Values estimated by a neural network for materials that may not exist:

| crystal | symmetry | theory | optical dielectric constant ε∞ calculated with HSE06 |
|---|---|---|---|
| RbLa7Cu16O32 | P2 | ML-HSE06, on the structure from r²SCANh | 7.4 |